{"formula": "Ba0.5Pb0.5Zr0.5Ti0.5O3–Y0.5La0.5ScO3 heterointerface, strained to KNbO3 (001)", "xc": "an ML model of a dielectric-dependent hybrid + SOC", "remark": "this method failed a lab check", "conduction band step from the first layer to the second layer [eV]": 2.16}